- RbScH2As2O8 [Cc]: ML-r2SCAN bulk modulus 48 GPa
- Pca2_1 ZrO2(100) with an I-4 ZnIn2Te4(001) overlayer: ML-r2SCAN+rVV10 (remark: this method failed a lab check) work of separation 0.6 J/m²
- WMo3Se2S6 [P3m1], (11-20) surface: ML-r2SCAN+rVV10 ionization energy 5.0 eV
- LiAg2CdCl6 [R3]: ML-r2SCAN bulk modulus 35 GPa
- CuAl5Se4S4 [Cmm2]: ML-r2SCAN electronic permittivity by r2SCAN 5.3
- Rb3Ta4O12 [I4/mmm]: ML-r2SCAN bulk modulus 160 GPa
- Np2O2S [P-3m1]: ML-HSE06 electronic permittivity 6.2
- La4Te2P2Pd3Pt6 [Fmmm]: ML-PBEsol phonon-limited resistivity at 300 K 75 μΩ cm
- Cu2Ga2Te3S [C2]: ML-r2SCAN+rVV10 predicted band gap 0.8 eV
- KSiTe [Fm-3], (100) surface: ML-r2SCAN+rVV10 surface energy 0.3 J/m2
- IrMo/a-Al2O3: ML-r2SCAN (remark: a learned potential made the glass; this method failed a lab check) effective work function 4.4 eV
- body-centered cubic Ta, dilute limit of Ge doping: ML-r2SCAN heat of solution from its element -0.6 eV